Surrogate-model predictions

At the surrogate HSE06 level, substitutional C on the La site paired with Ag on the La sublattice at nearest-neighbour distance in hexagonal La2O3 (remark: shallow levels aren't counted) shows a 0/-1 level below the conduction band minimum of 3.97 eV.
At the ML-predicted HSE06 level, the first-neighbour pair formed by the Si monovacancy and S on the N sublattice in sinoite (Si2N2O) (remark: shallow levels aren't counted) shows a +1/0 level below the conduction band minimum of 5 eV.
According to estimated HSE06, a complex of Fe substituting for Al and a Si_Al substitution in alpha-Al2O3 [R-3c] (remark: shallow levels aren't counted) has a ε(0/-1) measured down from the conduction band edge of 1.13 eV.
At the ML-HSE06 level, Cu on Zr's site next to a vacancy of O in zircon, ZrSiO4 (remark: shallow levels aren't counted) shows a distance of the -1/-3 level below the conduction band of 1.89 eV.
At the estimated HSE06 level, a complex of a silver atom occupying a tungsten site and chlorine substituting for sulfur in bulk 2H-WS2 (remark: shallow levels aren't counted) shows a charge transition level (0/-1) below the conduction band minimum of 1.1 eV.
At the ML-HSE06 level, Al on Si's site next to Al on Si's site in 4H-SiC [P63mc] (remark: shallow levels aren't counted) shows a -1/-2 level below the conduction band minimum of 2.31 eV.
According to ML-predicted HSE06, the Nb_Ga-H_i complex in β-Ga2O3 (remark: shallow levels aren't counted) has a transition level below conduction band (+3/+2) of 1.68 eV.
At the estimated HSE06 level, P substituting for O paired with a F atom at an interstitial site in monoclinic HfO2 (remark: shallow levels aren't counted) shows a charge transition level (+4/+2) below the conduction band minimum of 3.56 eV.